cubic Fe4N(111)/monoclinic Ba3P14(010) interface by ML-r2SCAN+rVV10 with HSE06 band edges (remark: this method failed a lab check) -> Φ_Bn 1.14 eV
Ir2Si3S3 [R-3] by ML-r²SCAN -> electronic part of the relative permittivity (ε_el) 11.0
Ca3Ni25 [P-3m1], (0001) slab by ML-r²SCAN -> surface energy 1.62 J/m²
AgBi4Te2 [P21/c], (021) slab by ML-r2SCAN+rVV10 -> workfunction 4.25 eV
chalcopyrite ZnSiSb2, (110) slab, from the bulk band edges by ML-HSE06 -> ionisation energy 4.85 eV
Hg0.1875Zn0.75Cd0.0625Te–GaSb heterointerface on InP(001) by ML-HSE06 + spin-orbit coupling (remark: this method failed a lab check) -> conduction band offset (GaSb relative to Hg0.1875Zn0.75Cd0.0625Te) -0.13 eV
La8Si4Se3S3O14 [P-1] by ML-r²SCAN -> electronic part of the relative permittivity (ε_el) 4.88
MnZn2Ga2P4 [I-42m], (110) slab by ML-r2SCAN+rVV10 -> ionisation energy 5.23 eV
cubic SrTiO3(100)/rhombohedral AgInO2(01-12) heterojunction by ML-r2SCAN+rVV10 with HSE06 band edges -> valence band offset (SrTiO3 relative to AgInO2) -0.79 eV
As2Co2O7 [Fd-3m], (111) surface by ML-r²SCAN -> ionisation energy 5.85 eV
ZrTi2N3 [C2/m], (11-1) slab by ML-r²SCAN -> surface energy 1.86 J/m²
KRaAsS4 [P21/m], (10-2) slab, from the bulk band edges by ML-r2SCAN+rVV10 -> ionisation energy 4.92 eV
Bi2S5 [C2/m] by ML-r²SCAN -> static dielectric constant 48.0
BaAs2O6 [C2/c], point defect Na_Ba, in the growth that favours it most by ML-r2SCAN with HSE06 band edges (remark: further charges may be stable) -> formation energy (E_F = E_g/2) 0.80 eV
glassy Se0.64Si0.25Ga0.07As0.04 by an ML model of a learned potential -> density ρ 3.38 g cm⁻³
phosphorus pentoxide (P2O5) [Pnma], (010) slab by ML-r²SCAN -> surface energy 0.38 J/m²
ordered Ba1.5Sr1.5Br3N [C2], (021) slab, from the bulk band edges by ML-r²SCAN -> ionisation energy 3.76 eV
Ba12Y16Ru2I [P4mm] by ML-r²SCAN -> predicted bandgap 0.00 eV
GeMo2O8 [C2/m], point defect O_i by ML-r2SCAN+rVV10 with HSE06 band edges (remark: further charges may be stable) -> transition level ε(1+/0) measured from the VBM 1.79 eV
Lu4Ti3Zn32Au9 [P2/m] by ML-r²SCAN -> predicted bandgap 0.00 eV
ordered Cs0.4K0.4Li0.2F [P-1] by ML-r²SCAN -> electron band mass 0.51 m_0
Cu2Bi3PtS6 [Amm2] by ML-HSE06 -> predicted bandgap 0.00 eV
glassy Se0.43S0.29Al0.28 by ML-r²SCAN (remark: a learned potential made the glass) -> low-frequency dielectric constant 8.4
glassy silicon aluminum yttrium oxynitride (Si0.6Al0.35Y0.05O0.844N0.637) by ML-r2SCAN with HSE06's shift (remark: a learned potential made the glass; this method failed a lab check) -> predicted Tauc-plot optical bandgap 5.06 eV
a-Ti0.7La0.3O1.85/4H-SiC heterojunction by ML-r2SCAN with hybrid band edges (remark: a learned potential made the glass; this method failed a lab check) -> conduction band offset (barrier for electrons) -0.26 eV
Ge–Ga0.375In0.625As heterointerface on InP(110) by ML-HSE06 + spin-orbit coupling (remark: this method failed a lab check) -> valence band offset (Ge relative to In0.625Ga0.375As) 0.58 eV
Si11As4 [C2/m], As–Si exchange defect, charge: 0 by ML-r2SCAN+rVV10 -> formation energy of a close antisite pair 0.17 eV
Pt7SnSi2 [I4/mmm], (114) slab by ML-r²SCAN -> surface energy 1.55 J/m²
Sr2Mg(OH)6 [C2] by ML-r²SCAN -> electron band mass 0.46 m_0
Cd23Ge4VO32 [Cmmm] by ML-HSE06 -> predicted bandgap 0.19 eV
P-4m2 InGaSb2(100) [zincblende (110)] on P2/c InTaO4(010) by ML-r2SCAN+rVV10 with HSE06 band edges -> valence band offset (InGaSb2 relative to InTaO4) 3.36 eV
Na6IrPtF14 [Cm] by ML-HSE06 -> electronic part of the relative permittivity (ε_el) 2.12